// Ti₁.₀₅₆Fe₁.₈₃₉Ta₀.₀₅₂₅Mo₀.₀₅₂₅ [P6₃/mmc]: ML-estimated lattice constant a is 4.561 Å
In what follows, the ML-estimated lattice constant a of LaMn3S4 (space group Pm-3n) is taken as 12.17 ångströms.
Worth remembering: P4/mbm PrN₄ has an ML-estimated a-axis lattice constant of 3.96 Å.
At room temperature the ML-estimated lattice constant a of Ge₅Pt (F-43m) is approximately 7.38 Å.
One useful number: Fm-3m FePdF₆ has an ML-estimated unit-cell parameter a of 6.9 Å.